Q: What does ML-DFT (r2SCAN) give for Ag2ZnAl6 (Immm, orthorhombic)?
A: The ⟨ε_2^inter⟩ (800–2500 nm) is 43.

Q: What does ML-r2SCAN+U and HSE06 give for MgTi2O2(SbO4)2 (P1, triclinic)?
A: The largest squared electromechanical coupling factor for thickness-shear vibration is 4 %.